LaRu3RhAs12 [R-3], V_{As} by ML-r²SCAN with HSE06 band edges (remark: further charges may be stable) → trap level Et − Ev (0/-1) 0.19 eV
Ge5Si11 [P1], Ga_{Ge} by ML-DD-RSH-CAM (remark: further charges may be stable) → trap level Et − Ev (0/-1) 0.00 eV
SrSnAs2 [Fdd2], Sr_{As} by ML-DD-RSH-CAM (remark: further charges may be stable) → trap level Et − Ev (0/-1) 0.88 eV
SrY2O4 [Fd-3m], N_{O} by ML-r²SCAN with HSE06 band edges (remark: further charges may be stable) → trap level Et − Ev (0/-1) 2.32 eV
SrCa4O5 [C2/m], Br_{O} by ML-HSE06 (remark: further charges may be stable) → trap level Et − Ev (0/-1) 5.32 eV
RbTaO3 [Pnma], Mo_{Ta} by ML-DD-RSH-CAM (remark: further charges may be stable) → trap level Et − Ev (0/-1) 4.78 eV
Mg31ZnO32 [Cmcm], O_{i} by ML-DD-RSH-CAM (remark: further charges may be stable) → trap level Et − Ev (0/-1) 5.49 eV
Y2(CN2)3 [C2/m], Ba_{Y} by ML-r²SCAN with HSE06 band edges (remark: further charges may be stable) → trap level Et − Ev (0/-1) 0.83 eV
VRuAs [F-43m], C_{As} by ML-r²SCAN with HSE06 band edges (remark: further charges may be stable) → trap level Et − Ev (0/-1) 0.31 eV
Cu2Al2Se3S [C2], F_{Se} by ML-r²SCAN with HSE06 band edges (remark: further charges may be stable) → trap level Et − Ev (0/-1) 1.72 eV
Mg2TeSe [P3m1], N_{Se} by ML-r²SCAN+rVV10 with HSE06 band edges (remark: further charges may be stable) → trap level Et − Ev (0/-1) 0.41 eV
CaMg2S3 [P-3m1], S on Ca's site by ML-r²SCAN+rVV10 with HSE06 band edges (remark: further charges may be stable) → trap level Et − Ev (0/-1) 2.10 eV
Zn2Ge2As3P [C2], C_{P} by ML-HSE06 (remark: further charges may be stable) → trap level Et − Ev (0/-1) 0.02 eV
ZnIn2O4 [Fd-3m], N_{O} by ML-r²SCAN with HSE06 band edges (remark: further charges may be stable) → trap level Et − Ev (0/-1) 2.06 eV
MgAlSbS [R3m], C_{Sb} by ML-r²SCAN+rVV10 with HSE06 band edges (remark: further charges may be stable) → trap level Et − Ev (0/-1) 0.04 eV
CuHg2GaS4 [I-4], Li on Hg's site by ML-HSE06 (remark: further charges may be stable) → trap level Et − Ev (0/-1) 0.03 eV